Surrogate-model predictions

{"compound": "Al(110) on LiZnP(110)", "method": "ML-r2SCAN+rVV10", "remark": "this method failed a lab check: work of separation", "work of separation [J/m²]": 1.08}
{"compound": "I41/amd Sn(100) on Pnma Ni2Ge(101)", "method": "ML-r2SCAN+rVV10", "work of separation [J/m²]": 2.1}
{"compound": "PtCoO2(0001) on TaIr3(110)", "method": "ML-r2SCAN+rVV10", "work of separation [J/m²]": 5.96}
{"compound": "MoO3(100) on BaZrN2(001)", "method": "ML-r2SCAN+rVV10", "work of separation [J/m²]": 1.17}
{"compound": "CuAl2(110) on Si2N2O(010)", "method": "ML-r2SCAN+rVV10", "remark": "this method failed a lab check: work of separation", "work of separation [J/m²]": 2.43}
{"compound": "TiSi2(010) (Fddd) on HfB2(10-11)", "method": "ML-r2SCAN+rVV10", "work of separation [J/m²]": 3.37}
{"compound": "Ru(10-10) on AlP(100)", "method": "ML-r2SCAN+rVV10", "remark": "this method failed a lab check: work of separation", "work of separation [J/m²]": 3.37}
{"compound": "LaH2(111) on Ag(100)", "method": "ML-r2SCAN+rVV10", "work of separation [J/m²]": 1.58}
{"compound": "SnO2(100) on BiOCl(001)", "method": "ML-r2SCAN+rVV10", "work of separation [J/m²]": 0.23}
{"compound": "KDyS2(0001) on KAuO2(001)", "method": "ML-r2SCAN+rVV10", "work of separation [J/m²]": 0.84}
{"compound": "CoAl(110) in contact with anatase-structured TiO2(101)", "method": "ML-r2SCAN+rVV10", "remark": "this method failed a lab check: a work of adhesion's change between two substrates", "work of separation [J/m²]": 1.11}
{"compound": "GaSb(110) on InOF(101)", "method": "ML-r2SCAN+rVV10", "work of separation [J/m²]": 0.72}
{"compound": "Cmcm Pd3Te2(021) on Fd-3m Si(111)", "method": "ML-r2SCAN+rVV10", "remark": "this method failed a lab check: work of separation", "work of separation [J/m²]": 2.53}
{"compound": "Fd-3m C(111) on Cmcm InVO4(010)", "method": "ML-r2SCAN+rVV10", "work of separation [J/m²]": 2.31}
{"compound": "rock-salt NbN(100) on InNbO4(010)", "method": "ML-r2SCAN+rVV10", "remark": "this method failed a lab check: work of separation", "work of separation [J/m²]": 1.72}
{"compound": "PtCoO2(0001) on WN(10-10)", "method": "ML-r2SCAN+rVV10", "work of separation [J/m²]": 3.93}
{"compound": "cubic La(110) on CaS(100)", "method": "ML-r2SCAN+rVV10", "remark": "this method failed a lab check: work of separation", "work of separation [J/m²]": 0.96}
{"compound": "Zr3Al3C5(0001) on SrAg5(10-10)", "method": "ML-r2SCAN+rVV10", "work of separation [J/m²]": 2.04}
{"compound": "MgSc2S4(110) on cubic CdSe(110)", "method": "ML-r2SCAN+rVV10", "work of separation [J/m²]": 0.65}
{"compound": "Yb(100) on Fe(110)", "method": "ML-r2SCAN+rVV10", "work of separation [J/m²]": 2.54}
{"compound": "cubic SrZrO3(100) on PdP2O6(010)", "method": "ML-r2SCAN+rVV10", "work of separation [J/m²]": 0.97}
{"compound": "MoGe2(101) on MgTe2O5(001)", "method": "ML-r2SCAN+rVV10", "remark": "this method failed a lab check: work of separation", "work of separation [J/m²]": 0.98}
{"compound": "CoSi2(110) on CdP2(100)", "method": "ML-r2SCAN+rVV10", "remark": "this method failed a lab check: work of separation", "work of separation [J/m²]": 1.39}
{"compound": "SnO2(101) on InPS4(100)", "method": "ML-r2SCAN+rVV10", "work of separation [J/m²]": 0.67}